- Ba2HgF6 (space group P-3m1, no. 164): ML-r2SCAN shifted to the HSE06 gap direct optical absorption coefficient α at λ = 589 nm 0.0 per μm
- C8H10N8O4Zn2 (space group C2/c, no. 15): ML-r2SCAN+rVV10 shifted to the HSE06 gap direct optical absorption coefficient α at λ = 589 nm 0.0 per μm
- Sr4Hf3Si(BO3)8 (space group P-1, no. 2): ML-r2SCAN+rVV10 shifted to the HSE06 gap direct optical absorption coefficient α at λ = 589 nm 0.0 per μm
- Y2MoO6 (space group Pca2_1, no. 29): ML-r2SCAN shifted to the HSE06 gap direct optical absorption coefficient α at λ = 589 nm 0.0 per μm